Surrogate-model predictions

surrogate HSE06 predicts that the nearest-neighbour configuration of the As interstitial and Li at a site normally held by Ga in zinc-blende GaAs (F-43m) (remark: shallow levels aren't counted) has a ε(0/-1) referenced to the valence band edge of 0.67 eV.